Estimates for ideal, clean interfaces

## Be (0001) [P63/mmc] grown on ZrPtGe (101) [Pnma]
estimated r2SCAN+rVV10 results
ideal work of separation: 3.19 J/m2

## PtTe2 (0001) [P-3m1] grown on CaCrO4 (101) [I41/amd]
estimated r2SCAN+rVV10 results
remark: this method failed a lab check: work of separation
ideal work of separation: 0.32 J/m2

## FeAl3Si2 (001) [Pbcn] grown on Sr3P4 (100) [Fdd2]
estimated r2SCAN+rVV10 results
remark: this method failed a lab check: work of separation
ideal work of separation: 1.83 J/m2

## Zr(0001) on MoSi2(110) (molybdenum disilicide structure)
estimated r2SCAN+rVV10 results
remark: this method has passed no lab check, and failed one on pairs that react
ideal work of separation: 3.99 J/m2

## Cu3Sn (001) [Pmmn] grown on SrSe (100) [Fm-3m]
estimated r2SCAN+rVV10 results
remark: this method failed a lab check: work of separation
ideal work of separation: 0.7 J/m2

## ZrSiS (001) [P4/nmm] grown on GeAsSe (001) [Pnna]
estimated r2SCAN+rVV10 results
remark: this method failed a lab check: work of separation
ideal work of separation: 0.41 J/m2

## SrN2O6 (100) [Pa-3] grown on PrAlO3 (01-12) [R-3c]
estimated r2SCAN+rVV10 results
ideal work of separation: 1.25 J/m2

## Er (0001) [P63/mmc] grown on BaAg2 (011) [Imma]
estimated r2SCAN+rVV10 results
ideal work of separation: 1.61 J/m2

## Ta2B (001) [I4/mcm] grown on Li2Se (110) [Fm-3m]
estimated r2SCAN+rVV10 results
remark: this method failed a lab check: work of separation
ideal work of separation: 1.22 J/m2

## Sm (0001) [P63/mmc] grown on BaO2 (110) [I4/mmm]
estimated r2SCAN+rVV10 results
remark: this method failed a lab check: work of separation
ideal work of separation: 4.24 J/m2

## Pd3Sn (111) [Pm-3m] grown on Ba5Nb4O15 (0001) [P-3m1]
estimated r2SCAN+rVV10 results
remark: this method failed a lab check: work of separation
ideal work of separation: 0.82 J/m2

## TiN(001) on Ga-ended Ti2GaC(0001) (211 MAX structure)
estimated r2SCAN+rVV10 results
remark: this method has passed no lab check, and failed one on pairs that react
ideal work of separation: 1.45 J/m2

## Zr3Al3C5 (0001) [P63/mmc] grown on Nd2O2S (0001) [P-3m1]
estimated r2SCAN+rVV10 results
remark: this method failed a lab check: work of separation
ideal work of separation: 1.57 J/m2

## Ba2ZnAs2 (110) [Ibam] grown on BiO2 (111) [C2/c]
estimated r2SCAN+rVV10 results
ideal work of separation: 1.69 J/m2

## Bi (01-12) [R-3m] grown on ZnF2 (101) [P42/mnm]
estimated r2SCAN+rVV10 results
remark: this method failed a lab check: work of separation
ideal work of separation: 0.34 J/m2

## LaNi2 (110) [Fd-3m] grown on NdHg (100) [Pm-3m]
estimated r2SCAN+rVV10 results
ideal work of separation: 2.76 J/m2

## Ta2Se (001) [P4/nmm] grown on CuSe2 (010) [Pnnm]
estimated r2SCAN+rVV10 results
ideal work of separation: 0.39 J/m2

## Pnma CoB(001) on P63/mmc WB2(10-12)
estimated r2SCAN+rVV10 results
ideal work of separation: 4.12 J/m2

## interface between Ni (001) and Si3N4 (0001) (α-silicon nitride structure)
estimated r2SCAN+rVV10 results
remark: this method failed its lab check
ideal work of separation: 2.96 J/m2

## F-43m ZnTe(110) on R-3m RbTmO2(0001)
estimated r2SCAN+rVV10 results
ideal work of separation: 0.23 J/m2

## Fm-3m Na2O(111) on P-3m1 La2O2S(01-11)
estimated r2SCAN+rVV10 results
ideal work of separation: 0.44 J/m2

## Ca(111) on HfC(110) (rock salt structure)
estimated r2SCAN+rVV10 results
remark: this method has passed no lab check, and failed one on pairs that react
ideal work of separation: 2.98 J/m2

## Pb (100) [Fm-3m] grown on Cu2GeSe3 (010) [Cc]
estimated r2SCAN+rVV10 results
remark: this method failed a lab check: work of separation
ideal work of separation: 0.76 J/m2

## I4/mcm Mo5Si3(110) on Pm-3m YbPd(110)
estimated r2SCAN+rVV10 results
ideal work of separation: 2.77 J/m2

## KLuS2 (0001) [R-3m] grown on MoSe2 (0001) [P63/mmc]
estimated r2SCAN+rVV10 results
ideal work of separation: 0.28 J/m2

## Hf5Te4 (110) [I4/m] grown on PdHg (101) [P4/mmm]
estimated r2SCAN+rVV10 results
ideal work of separation: 1.43 J/m2

## Pbca PdS2(001) on Fm-3m CaS(100)
estimated r2SCAN+rVV10 results
ideal work of separation: 0.61 J/m2

## SrHg (111) [Pm-3m] grown on SnWO4 (010) [Pnna]
estimated r2SCAN+rVV10 results
remark: this method failed a lab check: work of separation
ideal work of separation: 2.09 J/m2

## PdGa (100) [P213] grown on Pt3Te4 (0001) [R-3m]
estimated r2SCAN+rVV10 results
ideal work of separation: 1.05 J/m2

## Al (100) [Fm-3m] grown on LiPd (10-10) [P-6m2]
estimated r2SCAN+rVV10 results
ideal work of separation: 3.74 J/m2

## KBiS2 (10-14) [R-3m] grown on IrAs3 (100) [Im-3]
estimated r2SCAN+rVV10 results
ideal work of separation: 0.49 J/m2

## P-6m2 LiPd(10-10) on I4/mmm NbGa3(112)
estimated r2SCAN+rVV10 results
ideal work of separation: 2.98 J/m2